# Learned estimates of DFT results for possibly hypothetical materials (not simulated directly)

At the ML-r2SCAN level, the (100) surface of Pt31GeS32 [Amm2] (from the bulk band edges) shows an electron affinity of 5.14 eV.
According to ML-r2SCAN+rVV10, the (1110) surface plane of ordered Mg0.2Zn0.4Cd0.4Te [I-4m2] (from the bulk band edges) has an electron affinity of 3.88 eV.